# ML estimates for known or invented materials

Crystal; Space group; System; Theory; Valence band maximum below the vacuum level [eV]
orthorhombic La2CrO4; Pca2_1, No. 29; (100) face, from the bulk band edges; ML-r²SCAN; 3.07
monoclinic CuMgV4O12; C2, No. 5; (001) face, from the bulk band edges; ML-r2SCAN+U; 7.72
KAsO3; R3m; (11-20) surface, from the bulk band edges; ML-r²SCAN; 7.48
monoclinic Ac2O2(CN2); Cc, No. 9; (010) face, from the bulk band edges; ML-r²SCAN; 4.63
rhombohedral BaTa2O3(PO4)2; R-3m, No. 166; (11-20) face, from the bulk band edges; ML-HSE; 8.64
monoclinic S2H10CdBr4B2; P2_1/c, No. 14; (001) face, from the bulk band edges; ML-r2SCAN+rVV10; 7.04
tetragonal Ba2HfSe4; I4/mmm, No. 139; (001) face, from the bulk band edges; ML-HSE; 4.77
monoclinic C5H5BrN2; P2_1/c, No. 14; (10-1) face, from the bulk band edges; ML-HSE; 6.29
tetragonal Ca2CuFeO3Se; P4/nmm, No. 129; (101) face, from the bulk band edges; ML-r²SCAN; 3.73
orthorhombic FeSi4P4; Pmn2_1, No. 31; (100) face, from the bulk band edges; ML-r2SCAN+rVV10; 5.54
EuBi2O4I; P4/mmm; (102) surface, from the bulk band edges; ML-HSE; 6.21
triclinic Gd2MoO3(SeO3)3; P-1, No. 2; (010) face, from the bulk band edges; ML-r²SCAN; 7.20
orthorhombic Na2PbSe2S; Cmc2_1, No. 36; (100) face, from the bulk band edges; ML-r2SCAN+rVV10; 5.17
trigonal FrGa(SO4)2; P-3, No. 147; (0001) face, from the bulk band edges; ML-HSE; 6.64
AuRhF6; R-3; (10-14) surface, from the bulk band edges; ML-r²SCAN; 7.65
triclinic La4Cu6CdS10; P-1, No. 2; (1-13) face, from the bulk band edges; ML-r²SCAN; 4.81
orthorhombic Fe2GeSe4; Ama2, No. 40; (100) face, from the bulk band edges; ML-r²SCAN; 5.53
triclinic K2Ti4BiAuO12; P-1, No. 2; (111) face, from the bulk band edges; ML-HSE; 6.42
rhombohedral Tl2BrF3; R3, No. 146; (10-17) face, from the bulk band edges; ML-HSE; 7.06
trigonal ZnBe2Se3; P3m1, No. 156; (10-11) face, from the bulk band edges; ML-HSE; 6.11
hexagonal molybdenum dinitride; P-6m2, No. 187; (30-31) face, from the bulk band edges; ML-r2SCAN+rVV10; 4.70
hexagonal rubidium tantalate; P6_3/mmc, No. 194; (10-10) face, from the bulk band edges; ML-r²SCAN; 4.72
tetragonal As2O2Se; I4/mmm, No. 139; (103) face, from the bulk band edges; ML-r²SCAN; 5.08
trigonal Rb3AgBe2F8; P-3m1, No. 164; (0001) face, from the bulk band edges; ML-r²SCAN; 5.56